Task: estimate the ML-r2SCAN+rVV10 with HSE06 band edges result for the rhombohedral perovskite-structured LaAlO$_{3}$(10$\bar{1}$4)/Tl(0001) interface.
Answer: electron barrier 1.26 eV

Task: estimate the ML-r2SCAN+rVV10 with HSE06 band edges result for the Hf-terminated orthorhombic perovskite-structured SrHfO$_{3}$(010)/Hf(0001) interface.
Answer: electron barrier 1.53 eV

Task: estimate the ML-r2SCAN+rVV10 with HSE06 band edges result for the rock salt-structured CaO(110)/CoAl(110) interface.
Answer: electron barrier 1.98 eV

Q: What does ML-r2SCAN+rVV10 with HSE06 band edges give for In(101) on Al2O3(0001) (corundum structure)?
A: The electron barrier is 4.85 eV.

Task: estimate the ML-r2SCAN+rVV10 with HSE06 band edges result for the lithium niobate-structured LiNbO$_{3}$(11$\bar{2}$0)/Sn(100) interface.
Answer: electron barrier 0.65 eV

Q: What does ML-r2SCAN+rVV10 with HSE06 band edges give for the X1 oxyorthosilicate-structured La$_{2}$SiO$_{5}$($\bar{1}$01)/Au(001) interface?
A: The electron barrier is 3.55 eV.

Task: estimate the ML-r2SCAN+rVV10 with HSE06 band edges result for the K-terminated cubic perovskite-structured KMgF$_{3}$(001)/TiAl(101) interface.
Answer: electron barrier 3.34 eV

Q: What does ML-r2SCAN+rVV10 with HSE06 band edges give for the BN(0001) (layered boron nitride type)/Fe(110) interface?
A: The electron barrier is 2.75 eV.

Q: What does ML-r2SCAN+rVV10 with HSE06 band edges give for the Pb-terminated tetragonal perovskite-structured PbTiO$_{3}$(100)/Nb(110) interface?
A: The electron barrier is 0.56 eV.

Q: What does ML-r2SCAN+rVV10 with HSE06 band edges give for the Ga$_{2}$O$_{3}$(010) (β-gallia type)/Cr(110) interface?
A: The electron barrier is 0.50 eV.

Q: What does ML-r2SCAN+rVV10 with HSE06 band edges give for the orthorhombic perovskite-structured NaTaO$_{3}$(010)/Ru(0001) interface?
A: The electron barrier is 0.47 eV.

Task: estimate the ML-r2SCAN+rVV10 with HSE06 band edges result for NiAl(110) on CaCO3(10−14) (calcite structure).
Answer: electron barrier 3.44 eV